| crystal | space group | system | theory | WF [eV] |
|---|---|---|---|---|
| Zr₆C | P3̄m1, trigonal | (011̄2)-oriented surface | ML-r2SCAN meta-GGA | 3.51 |